Estimated by a model fitted to DFT

ML-r2SCAN+rVV10 run on hexagonal Ru7B3 (10-10) with a face-centered cubic Ag (100) overlayer finished: ideal work of separation = 2.81 J m-2
ML-r2SCAN+rVV10 run on hexagonal MoN (11-20) with a cubic ZrRh3 (110) overlayer finished: ideal work of separation = 4.08 J m-2
ML-r2SCAN+rVV10 run on Sr(001) on SrO(110) (rock salt structure) (remark: this method failed a lab check: a work of adhesion's change between two substrates) finished: ideal work of separation = 1.13 J m-2
ML-r2SCAN+rVV10 run on P-4m2 AlGaAs2(100) [zincblende (110)] on F-43m LiZnP(110) finished: ideal work of separation = 1.72 J m-2
ML-r2SCAN+rVV10 run on Sr(001) on ZrO2(100) (polar orthorhombic hafnia structure) (remark: this method failed a lab check: a work of adhesion's change between two substrates) finished: ideal work of separation = 1.39 J m-2
ML-r2SCAN+rVV10 run on cubic Li2Te (110) with a monoclinic HgCdO2 (100) overlayer finished: ideal work of separation = 0.9 J m-2
ML-r2SCAN+rVV10 run on Fm-3m LaSb(100) on Fd-3m Pd13Te3(100) finished: ideal work of separation = 2.34 J m-2
ML-r2SCAN+rVV10 run on tetragonal Ni3P (100) with a tetragonal TaP (101) overlayer finished: ideal work of separation = 3.39 J m-2